Neural-network predictions for real and hypothetical materials:

[ML-DFT-HSE06] AsCuPdS3 (space group P2_12_12_1, orthorhombic): predicted least direct gap = 1.56 eV
[ML-r2SCAN+U+rVV10] As2AuCl6Cs (space group C2/c, monoclinic): predicted least direct gap = 2.74 eV
[ML-DFT-HSE06] Rb3Bi3PuO8 (space group R-3m): predicted least direct gap = 2.93 eV
[ML-DFT-HSE06] C13H9AlCoCl6N (space group P-1, triclinic): predicted least direct gap = 3.72 eV